# Approximate values from a learned model for known or invented materials

With ML-r²SCAN shifted to the HSE06 gap, we obtain for La2NiS4 (No. 33) an ideal PCE at 0.5 μm absorber thickness (direct transitions only) of 22.2 %.
Calculations on KAgHgF6 (P3m1) with ML-r²SCAN shifted to the HSE06 gap yield an ideal PCE at 0.5 μm absorber thickness (direct transitions only) of 8.5 %.
Calculations on K2TeCl3F3 (No. 9) with ML-r²SCAN shifted to the HSE06 gap + spin-orbit coupling yield an ideal PCE at 0.5 μm absorber thickness (direct transitions only) of 0.0 %.
Calculations on Ba3Ca3Nb2P6O2 (No. 6) with ML-r²SCAN shifted to the HSE06 gap yield an ideal PCE at 0.5 μm absorber thickness (direct transitions only) of 23.4 %.
Calculations on CaZn2Ag6F12 (No. 64) with ML-r²SCAN shifted to the HSE06 gap yield an ideal PCE at 0.5 μm absorber thickness (direct transitions only) of 1.7 %.
With ML-r²SCAN+rVV10 shifted to the HSE06 gap, we obtain for AgInTeS (No. 2) an ideal PCE at 0.5 μm absorber thickness (direct transitions only) of 30.9 %.
Calculations on Rb2SrCaF6 (No. 225) with ML-r²SCAN+rVV10 shifted to the HSE06 gap yield an ideal PCE at 0.5 μm absorber thickness (direct transitions only) of 0.0 %.
Calculations on Ag2Mn4O11 (No. 2) with ML-r²SCAN shifted to the HSE06 gap yield an ideal PCE at 0.5 μm absorber thickness (direct transitions only) of 28.5 %.
With ML-r²SCAN+rVV10 shifted to the HSE06 gap, we obtain for Ge15H12N4O (P-1) an ideal PCE at 0.5 μm absorber thickness (direct transitions only) of 17.6 %.
With ML-r²SCAN+U shifted to the HSE06 gap, we obtain for NaGeCrF6 (No. 150) an ideal PCE at 0.5 μm absorber thickness (direct transitions only) of 0.0 %.
Calculations on C7H12AgBrPb2O7S (No. 2) with ML-r²SCAN+rVV10 shifted to the HSE06 gap yield an ideal PCE at 0.5 μm absorber thickness (direct transitions only) of 0.0 %.
Calculations on CsCd(SCN)3 (No. 14) with ML-r²SCAN shifted to the HSE06 gap yield an ideal PCE at 0.5 μm absorber thickness (direct transitions only) of 0.0 %.
With ML-r²SCAN+U shifted to the HSE06 gap, we obtain for LiTl2CeF6 (No. 31) an ideal PCE at 0.5 μm absorber thickness (direct transitions only) of 0.2 %.
Calculations on Sr4NbVN6 (No. 143) with ML-r²SCAN shifted to the HSE06 gap yield an ideal PCE at 0.5 μm absorber thickness (direct transitions only) of 4.0 %.
Calculations on PbHfF6 (No. 163) with ML-r²SCAN shifted to the HSE06 gap yield an ideal PCE at 0.5 μm absorber thickness (direct transitions only) of 0.0 %.
With ML-r²SCAN shifted to the HSE06 gap + spin-orbit coupling, we obtain for Sr2BiGa11O20 (No. 5) an ideal PCE at 0.5 μm absorber thickness (direct transitions only) of 0.0 %.
With ML-r²SCAN shifted to the HSE06 gap, we obtain for TaNb2VO10 (No. 12) an ideal PCE at 0.5 μm absorber thickness (direct transitions only) of 0.6 %.
With ML-r²SCAN+rVV10 shifted to the HSE06 gap, we obtain for CsPSeS2 (No. 71) an ideal PCE at 0.5 μm absorber thickness (direct transitions only) of 7.8 %.
With ML-r²SCAN shifted to the HSE06 gap, we obtain for CaIr2O5 (No. 2) an ideal PCE at 0.5 μm absorber thickness (direct transitions only) of 30.8 %.
With ML-r²SCAN shifted to the HSE06 gap, we obtain for K2Sr2Ir3F18 (I41/amd) an ideal PCE at 0.5 μm absorber thickness (direct transitions only) of 11.0 %.
With ML-r²SCAN+rVV10 shifted to the HSE06 gap, we obtain for Tl5OBrCl2 (No. 71) an ideal PCE at 0.5 μm absorber thickness (direct transitions only) of 13.1 %.
With ML-r²SCAN shifted to the HSE06 gap, we obtain for Ra2TiO3(TeO3) (R3) an ideal PCE at 0.5 μm absorber thickness (direct transitions only) of 0.2 %.
With ML-r²SCAN+rVV10 shifted to the HSE06 gap, we obtain for CaAu2F12 (No. 1) an ideal PCE at 0.5 μm absorber thickness (direct transitions only) of 0.0 %.
With ML-r²SCAN+rVV10 shifted to the HSE06 gap, we obtain for LiAgF4 (C2/c) an ideal PCE at 0.5 μm absorber thickness (direct transitions only) of 1.2 %.
With ML-r²SCAN+rVV10 shifted to the HSE06 gap, we obtain for CsKPdS2 (No. 44) an ideal PCE at 0.5 μm absorber thickness (direct transitions only) of 4.4 %.
Calculations on P7H11NO4 (Amm2) with ML-r²SCAN+rVV10 shifted to the HSE06 gap yield an ideal PCE at 0.5 μm absorber thickness (direct transitions only) of 0.5 %.
With ML-r²SCAN+rVV10 shifted to the HSE06 gap, we obtain for Sc6Ga5Fe2Ag3Te15Se5 (Cmc21) an ideal PCE at 0.5 μm absorber thickness (direct transitions only) of 22.4 %.
With ML-r²SCAN+rVV10 shifted to the HSE06 gap, we obtain for Rb9Sn16BiPAu5 (P1) an ideal PCE at 0.5 μm absorber thickness (direct transitions only) of 24.4 %.
With ML-r²SCAN+U shifted to the HSE06 gap, we obtain for SrY2V2Mo2O12 (Cc) an ideal PCE at 0.5 μm absorber thickness (direct transitions only) of 26.5 %.
With ML-r²SCAN shifted to the HSE06 gap, we obtain for RbSn2 (C2/m) an ideal PCE at 0.5 μm absorber thickness (direct transitions only) of 10.0 %.
Calculations on Cs2KSn2Sb3PbBr18 (P312) with ML-r²SCAN+rVV10 shifted to the HSE06 gap yield an ideal PCE at 0.5 μm absorber thickness (direct transitions only) of 5.4 %.
Calculations on MgBeIn4O8 (No. 121) with ML-r²SCAN shifted to the HSE06 gap yield an ideal PCE at 0.5 μm absorber thickness (direct transitions only) of 1.7 %.